Properties predicted by machine learning for known or invented materials

[ML-r2SCAN+rVV10] CrCl₃(0001) on InBO₃(10-11) (remark: this method failed a lab check): work of separation = 0.30 J/m²
[ML-DFT-r2SCAN] Y₂TeO₆ (space group P2₁2₁2₁): static dielectric constant = 12.4
[ML-DFT-r2SCAN] Na₅TeO₆ (space group C2/m): formation energy = -1.55 eV per atom
[ML-r2SCAN+rVV10 with HSE06 band edges] monolayer GaTe on Ir(100) (remark: this method failed a lab check): electron barrier = 0.92 eV